Machine-learning estimates, not calculations

We ran ML-predicted r2SCAN+rVV10 on orthorhombic NiFe₂O₄ (100) [spinel (110)] on a cubic Mg₂GeO₄ (110) substrate and found that its work of separation W_sep is 4.62 J/m2.
When Ca (111) bonded to rock salt-structured HfC (110) is calculated with ML-predicted r2SCAN+rVV10 (remark: this method has passed no lab check, and failed one on pairs that react), the work of separation W_sep is 2.98 J/m2.